Values estimated by a neural network for real and hypothetical materials (not first-principles results):

Task: estimate the ML-r2SCAN result for the (100) surface of FeCu5Ir4S12 (Fd-3m).
Answer: surface energy 0.9 J m-2

Task: estimate the ML-r2SCAN result for the (001) surface of SrMgSn (P4/nmm).
Answer: surface energy 0.4 J m-2

Q: What does ML-r²SCAN+rVV10 give for the SiTe2(20-1) surface (C2/m)?
A: The surface energy is 0.1 J m-2.

Q: What does ML-r2SCAN give for the Al4Mg4PdPr(021) surface (Pmm2)?
A: The surface energy is 1.0 J m-2.

Task: estimate the ML-r²SCAN+rVV10 result for the F24MnP7Ru2(11-23) surface (R3m).
Answer: surface energy 0.1 J m-2

Q: What does ML-r²SCAN+rVV10 give for the AsLa3Se3(02-21) surface (R3c)?
A: The surface energy is 1.0 J m-2.

Task: estimate the ML-PBEsol result for the B4Ti5(031) surface (Pnma).
Answer: surface energy 2.9 J m-2

Q: What does ML-r2SCAN give for the HgMn3(100) surface (Pm-3n)?
A: The surface energy is 1.2 J m-2.